ML-r2SCAN predicts that cubic FeCoGaZn (F-43m, #216) has a formation energy of 0.0 eV per atom.

ML-r2SCAN+rVV10 with HSE06 band edges gives the cubic C(100)/rhombohedral Al2O3(0001) heterointerface a valence offset (film less substrate) of 1.6 eV.